Estimated by a model fitted to DFT

With ML-estimated r²SCAN+rVV10, we obtain for LaMg(110) [Pm-3m] on a RbLaSe2(10-14) [R-3m] substrate (remark: this method failed a lab check: work of separation) a work of separation W_sep of 0.67 J/m^2.
With ML-estimated r²SCAN+rVV10, we obtain for Be(0001) [P6_3/mmc] on a CdTe(111)A [F-43m] substrate (remark: this method failed a lab check: work of separation) a work of separation W_sep of 0.61 J/m^2.
Calculations on Fm-3m Th(110) on R-3m AgScO2(01-12) with ML-estimated r²SCAN+rVV10 (remark: this method failed a lab check: work of separation) yield a work of separation W_sep of 2.47 J/m^2.
With ML-estimated r²SCAN+rVV10, we obtain for Mo(110) deposited on TiO2(001) (brookite structure) (remark: this method failed a lab check: a work of adhesion's change between two substrates) a work of separation W_sep of 2.27 J/m^2.
With ML-estimated r²SCAN+rVV10, we obtain for Ta2Ni(211) [I4/mcm] on a Ti3AlN(111) [Pm-3m] substrate a work of separation W_sep of 4.59 J/m^2.
Calculations on Cmcm ScGe2(021) on Pnma SrHfO3(001) with ML-estimated r²SCAN+rVV10 (remark: this method failed a lab check: work of separation) yield a work of separation W_sep of 1.12 J/m^2.
With ML-estimated r²SCAN+rVV10, we obtain for LiI(111) [Fm-3m] on a BN(0001) [P6_3/mmc] substrate a work of separation W_sep of 0.23 J/m^2.
Calculations on WTe2(001) [Pmn2_1] on a CoGe(110) [C2/m] substrate with ML-estimated r²SCAN+rVV10 yield a work of separation W_sep of 1.12 J/m^2.
Calculations on HfMo2(100) [Fd-3m] on an Y3Ge4(001) [Cmcm] substrate with ML-estimated r²SCAN+rVV10 yield a work of separation W_sep of 3.79 J/m^2.
With ML-estimated r²SCAN+rVV10, we obtain for LaZn(110) [Pm-3m] on a PdCu3(100) [Pm-3m] substrate a work of separation W_sep of 2.99 J/m^2.
With ML-estimated r²SCAN+rVV10, we obtain for P21212 Pd7Se4(010) on Cmcm TiSi2(010) a work of separation W_sep of 3.35 J/m^2.
Calculations on CuAu(101) on CoSi(110) (FeSi structure) with ML-estimated r²SCAN+rVV10 (remark: this method has passed no lab check, and failed one on pairs that react) yield a work of separation W_sep of 2.49 J/m^2.
Calculations on AlF3(10-14) [R-3c] on a MgAl2O4(110) [Fd-3m] substrate with ML-estimated r²SCAN+rVV10 yield a work of separation W_sep of 1.48 J/m^2.
With ML-estimated r²SCAN+rVV10, we obtain for ZrRh3(110) [Pm-3m] on a LaTaO4(100) [P2_1/c] substrate (remark: this method failed a lab check: work of separation) a work of separation W_sep of 2 J/m^2.
Calculations on R-3c InF3(01-12) on Fm-3m BaF2(111) with ML-estimated r²SCAN+rVV10 yield a work of separation W_sep of 1.01 J/m^2.
With ML-estimated r²SCAN+rVV10, we obtain for Ce(001) deposited on VN(110) (rock salt structure) (remark: this method has passed no lab check, and failed one on pairs that react) a work of separation W_sep of 3.68 J/m^2.
Calculations on I4/mmm HfH2(101) on Pnma SrCaSn(001) with ML-estimated r²SCAN+rVV10 (remark: this method failed a lab check: work of separation) yield a work of separation W_sep of 1.13 J/m^2.
Calculations on PtSn(10-11) [P6_3/mmc] on a ScVO4(100) [I4_1/amd] substrate with ML-estimated r²SCAN+rVV10 (remark: this method failed a lab check: work of separation) yield a work of separation W_sep of 0.66 J/m^2.
With ML-estimated r²SCAN+rVV10, we obtain for Ti5Te4(100) [I4/m] on a ZrRu(100) [Pm-3m] substrate a work of separation W_sep of 2.61 J/m^2.
Calculations on P4/nmm BiOF(001) on R-3c NdAlO3(01-12) with ML-estimated r²SCAN+rVV10 yield a work of separation W_sep of 1.19 J/m^2.
Calculations on Ce(001) deposited on Si3N4(0001) (β-silicon nitride structure) with ML-estimated r²SCAN+rVV10 (remark: this method failed its lab check) yield a work of separation W_sep of 2.84 J/m^2.
Calculations on PtIn2(110) [Fm-3m] on a SnF3(100) [Fm-3m] substrate with ML-estimated r²SCAN+rVV10 (remark: this method failed a lab check: work of separation) yield a work of separation W_sep of 0.38 J/m^2.
Calculations on Cd(10-10) [P6_3/mmc] on a SiC(111)A [F-43m] substrate with ML-estimated r²SCAN+rVV10 (remark: this method failed a lab check: work of separation) yield a work of separation W_sep of 2.12 J/m^2.
With ML-estimated r²SCAN+rVV10, we obtain for Zr2Se(100) [Pnnm] on a Rh(111) [Fm-3m] substrate a work of separation W_sep of 3.2 J/m^2.
With ML-estimated r²SCAN+rVV10, we obtain for ErMg(100) [Pm-3m] on a RbAlF4(001) [P4/mbm] substrate (remark: this method failed a lab check: work of separation) a work of separation W_sep of 0.37 J/m^2.
Calculations on Pd3Sn(111) [Pm-3m] on a ZrNi3(10-11) [P6_3/mmc] substrate with ML-estimated r²SCAN+rVV10 yield a work of separation W_sep of 3.42 J/m^2.
With ML-estimated r²SCAN+rVV10, we obtain for Sb(0001) deposited on C-ended Ti3AlC(001) (antiperovskite structure) (remark: this method has passed no lab check, and failed one on pairs that react) a work of separation W_sep of 1.2 J/m^2.
Calculations on NbN(100) [Fm-3m] on a BiGaO3(100) [Pcca] substrate with ML-estimated r²SCAN+rVV10 (remark: this method failed a lab check: work of separation) yield a work of separation W_sep of 1.91 J/m^2.
Calculations on CoAl(110) deposited on Si-ended V3Si(111) (A15 structure) with ML-estimated r²SCAN+rVV10 (remark: this method has passed no lab check, and failed one on pairs that react) yield a work of separation W_sep of 3.74 J/m^2.
With ML-estimated r²SCAN+rVV10, we obtain for P63/mmc Ti2AlN(0001) on Pm-3m AuZn(100) a work of separation W_sep of 3.79 J/m^2.
With ML-estimated r²SCAN+rVV10, we obtain for TmMg(110) [Pm-3m] on a V3Ge(110) [Pm-3n] substrate a work of separation W_sep of 3.12 J/m^2.
With ML-estimated r²SCAN+rVV10, we obtain for Pb(100) [Fm-3m] on a GeS(001) [Pnma] substrate (remark: this method failed a lab check: work of separation) a work of separation W_sep of 0.44 J/m^2.